Learned estimates of DFT results for possibly hypothetical materials (not first-principles results)

| crystal | symmetry | functional | result |
|---|---|---|---|
| Ag2VSe4 | P21/m | ML-r²SCAN+rVV10 | incompressibility 27 GPa |
| Ba2Ag2SeTe2 | C2/m | ML-r²SCAN+rVV10 | CBM effective mass 0.3 m0 |